Within ML-r2SCAN meta-GGA, Hf2Ir2InSb (hafnium iridium indium antimonide) (I4cm) (absolute temperature 300 K) is found to have a κ-weighted median phonon speed of 2.04 km/s.
NbPS6 (I4_1/acd) (absolute temperature 300 K) was studied in ML-r²SCAN+rVV10, where its κ-weighted median phonon speed equals 2.27 km/s.
C10H16N2S4 (I4/mmm) (at 300 K) was studied in ML-r2SCAN meta-GGA, where its κ-weighted median phonon speed equals 2.45 km/s.
Nd3CdAlSe7 (neodymium cadmium aluminum selenide) (P6_3) (absolute temperature 300 K) was studied in ML-r2SCAN meta-GGA, where its κ-weighted median phonon speed equals 1.85 km/s.
Sr3Ag2S4 (strontium silver sulfide) (R-3m) (absolute temperature 300 K) was studied in ML-r²SCAN+rVV10, where its κ-weighted median phonon speed equals 1.94 km/s.
Within ML-r2SCAN meta-GGA, MgMoP2 (magnesium molybdenum phosphide) (P6_3mc) (absolute temperature 300 K) is found to have a κ-weighted median phonon speed of 3.80 km/s.
BiRhSe3 (bismuth rhodium selenide) (R-3) (absolute temperature 300 K) was studied in ML-r2SCAN meta-GGA, where its κ-weighted median phonon speed equals 1.71 km/s.
CeSn3O8 (cerium tin oxide) (P-1) (absolute temperature 300 K) was studied in ML-r2SCAN meta-GGA, where its κ-weighted median phonon speed equals 3.00 km/s.
Be4Se3S (R3m) (at 300 K) was studied in ML-r2SCAN meta-GGA, where its κ-weighted median phonon speed equals 3.33 km/s.
Within ML-r²SCAN+rVV10, BaAl4O7 (barium aluminum oxide) (Pc) (absolute temperature 300 K) is found to have a κ-weighted median phonon speed of 2.12 km/s.
Within ML-r2SCAN meta-GGA, bismuth phosphate (C2/m) (absolute temperature 300 K) is found to have a κ-weighted median phonon speed of 2.21 km/s.
Within ML-r2SCAN meta-GGA, Sc3BeGa2Au3O13 (Pbcm) (absolute temperature 300 K) is found to have a κ-weighted median phonon speed of 2.81 km/s.
Within ML-r²SCAN+U, BaNiPuO6 (barium nickel plutonium oxide) (C2) (absolute temperature 300 K) is found to have a κ-weighted median phonon speed of 2.20 km/s.
Sr2GeB2O7 (P-421m) (at 300 K) was studied in ML-r2SCAN meta-GGA, where its κ-weighted median phonon speed equals 3.71 km/s.
Within ML-r²SCAN+rVV10, SbGeSe3 (R-3) (absolute temperature 300 K) is found to have a κ-weighted median phonon speed of 1.81 km/s.
BGSe (P2_1/m) (absolute temperature 300 K) was studied in ML-r²SCAN+rVV10, where its κ-weighted median phonon speed equals 1.35 km/s.
InAsSeS3 (P1) (at 300 K) was studied in ML-r²SCAN+rVV10, where its κ-weighted median phonon speed equals 1.78 km/s.
Within ML-r2SCAN meta-GGA, CaCuSiO4 (Pnma) (absolute temperature 300 K) is found to have a κ-weighted median phonon speed of 3.38 km/s.
Within ML-r²SCAN+rVV10, CsKGe2S5 (P31c) (absolute temperature 300 K) is found to have a κ-weighted median phonon speed of 1.47 km/s.
AlRhO3 (aluminum rhodium oxide) (R-3) (absolute temperature 300 K) was studied in ML-r2SCAN meta-GGA, where its κ-weighted median phonon speed equals 4.51 km/s.
Sc6Se3S2O4 (Immm) (absolute temperature 300 K) was studied in ML-r²SCAN+rVV10, where its κ-weighted median phonon speed equals 3.09 km/s.
BaCa5O6 (barium calcium oxide) (P6_3/mmc) (absolute temperature 300 K) was studied in ML-r2SCAN meta-GGA, where its κ-weighted median phonon speed equals 3.38 km/s.
CaBi(BO3)2 (R-3) (absolute temperature 300 K) was studied in ML-r2SCAN meta-GGA, where its κ-weighted median phonon speed equals 2.67 km/s.
RbC4O2P2H3Mo (C2/m) (absolute temperature 300 K) was studied in ML-r2SCAN meta-GGA, where its κ-weighted median phonon speed equals 2.11 km/s.
Within ML-r2SCAN meta-GGA, TiCd2Po3Ge3O16 (P6_3) (absolute temperature 300 K) is found to have a κ-weighted median phonon speed of 2.12 km/s.
Within ML-r2SCAN meta-GGA, Al4Bi2Pt6O21 (aluminum bismuth platinum oxide) (R3c) (absolute temperature 300 K) is found to have a κ-weighted median phonon speed of 2.78 km/s.
Within ML-r²SCAN+U, NaNiAuF6 (P-31c) (at 300 K) is found to have a κ-weighted median phonon speed of 1.79 km/s.
Pr3Si2Se8I (C2/c) (absolute temperature 300 K) was studied in ML-r2SCAN meta-GGA, where its κ-weighted median phonon speed equals 1.70 km/s.
Within ML-r2SCAN meta-GGA, Pr2SnO5 (P21/c) (at 300 K) is found to have a κ-weighted median phonon speed of 2.66 km/s.
Within ML-r2SCAN meta-GGA, monoclinic zinc diarsenide (absolute temperature 300 K) is found to have a κ-weighted median phonon speed of 2.30 km/s.
Within ML-r²SCAN+U, Ba2CeAsO6 (C2/m) (absolute temperature 300 K) is found to have a κ-weighted median phonon speed of 2.35 km/s.
Within ML-r²SCAN+U, GeTc2GaO6 (P1) (absolute temperature 300 K) is found to have a κ-weighted median phonon speed of 3.43 km/s.